Machine-learning estimates, not calculations

[surrogate r2SCAN] tetragonal ZrO2, interstitial W [+4]: diffusion barrier = 2.4 eV